Properties predicted by machine learning for materials that may not exist.

- Cu₂In₂Mg₄P₄Se₁₁ [Pmma, #51]: ML-HSE06 estimated energy gap 1.53 eV
- AlAs0.5625Sb0.4375/In0.5Ga0.5As on In0.25Ga0.75As(001): ML-HSE06 + spin-orbit coupling (remark: this method failed a lab check) conduction band step from AlAs₀.₅₆₂₅Sb₀.₄₃₇₅ to In₀.₅Ga₀.₅As -0.65 eV
- LiCaI3 [Cmc21]: ML-r2SCAN+rVV10 static relative permittivity 6.43
- Hg2MnReO6 [P21/c], (010) surface: ML-r²SCAN WF 5.14 eV
- amorphous 63ZrO₂·37BaO: ML-r2SCAN+rVV10 (remark: a learned potential made the glass) material density 5.30 g/cm3
- amorphous 38.1ZrO₂·32HfO₂·26.8TiO₂·3.1Al₂O₃: ML-r2SCAN+rVV10 (remark: a learned potential made the glass) E_form -3.57 eV atom⁻¹
- amorphous La66Zr29Ca5 oxide: ML-r2SCAN with HSE06's shift (remark: a learned potential made the glass; this method failed a lab check) estimated Tauc gap 5.12 eV
- a-C₃₃H₆₇ (at.%, 1.827 g/cc): ML-r2SCAN+rVV10 (remark: a learned potential made the glass) E 97 GPa